Approximate values: calculated results with some random noise added.

The approximate DFT (r2SCAN) result for the (0/+) thermodynamic transition level above the valence band edge of a Nb_Hf-F_i pair in monoclinic HfO2 (P21/c) (remark: Nb_Hf–F_i can rearrange into a lower defect) is about -0.16 eV.
According to approximate r2SCAN with HSE06 band edges, the ΦBp for largely disordered AuZr deposited on amorphous alumina, with 7 O/nm² at the interface (remark: a learned potential made the glass; doubtful) equals about 5.18 eV.
Within the approximate DFT (r2SCAN) approximation, the partitioning energy (bulk Si minus bulk Si0.75Ge0.25) for O as an interstitial at the interface of Si on Si0.75Ge0.25(001) (1.66×10¹⁴ per cm²) (remark: the alloy is an ordered stand-in; a nearly equal site gives another shift) takes the value 0.02 eV.
For a Si_Zn-Si_Zn pair in O1 Zn1 (remark: Si_Zn–Si_Zn(+4) may not be converged), the approximate hybrid DFT (HSE06) binding energy Eb (positive if bound) for neutral pair from neutral constituents is about -2.4 eV.
The approximate hybrid DFT (HSE06) value of the (0/+) thermodynamic transition level above the valence band edge for Be_Ga in beta-Ga2O3 (C2/m) is about 1.04 eV.
The approximate hybrid DFT (HSE06) number for the segregation energy from bulk Ge of Zn in place of Ge or Si at the interface of Ge on Si(111) (1.95×10¹⁴ per cm²) is about 0.1 eV.
The table lists the approximate DFT (r2SCAN) (0/2+) thermodynamic transition level above the valence band edge for a Ta_Hf-H_i pair in monoclinic HfO2 (P21/c) as about 3.57 eV.
We report the approximate r2SCAN with hybrid band edges valence-band edge of InAs above that of Ga1O1.29N0.14 for amorphous Ga1O1.29N0.14 on InAs (remark: a learned potential made the glass; this method failed its lab check) as 2.9 eV.
The predicted binding energy Eb (positive if bound) for neutral pair from neutral constituents for a N_Si-H_i pair in Si, using approximate hybrid DFT (HSE06), is 2.15 eV.
Result for a Va_Si-F_i pair in Si, approximate hybrid DFT (HSE06) level, binding energy Eb (positive if bound) for neutral pair from neutral constituents: about 3.2 eV.
For an As_Si-F_C pair in 4H-SiC, we find the approximate hybrid DFT (HSE06) (0/+) thermodynamic transition level above the valence band edge to be 2.0 eV.
System: Hf on Si's site next to N on O's site in alpha-quartz SiO2 (P3221); functional: approximate PBE0; (+/2+) thermodynamic transition level above the valence band edge: about 1.94 eV.
For a system consisting of C substituting for Si at the interface between GaP and the Si(001) substrate (sheet concentration of 1.69×10¹⁴ atoms/cm²), the approximate hybrid DFT (HSE06) segregation energy from bulk Si is about -0.3 eV.
Going by approximate hybrid DFT (HSE06), the (+/2+) thermodynamic transition level above the valence band edge for Al on Sc's site next to a vacancy of Sc in cubic Sc2O3 (Ia-3) (remark: the host may rearrange around Al_Sc–v_Sc(+2); the host may rearrange around Al_Sc–v_Sc(+1)) should be about 0.87 eV.
If you need the migration barrier for 3D percolation for migration of the Cr_Pt–Va_Pt pair in Pt (remark: In r2SCAN the guest polarises the host, so that the supercell has 14 Bohr magnetons at the lowest form, and 8 at the saddle), approximate DFT (r2SCAN) gives about 1.2 eV.
The approximate r2SCAN (VASP, relaxed) value of the ΔE_seg (bulk reference) for interstitial Sb in the amorphous film of an a-Ti0.62(Si,Ge)0.38/Si0.5Ge0.5 contact (site 3, 4 Ti, 1 Ge and 3 Si neighbors, sample 4) is -1.60 eV.
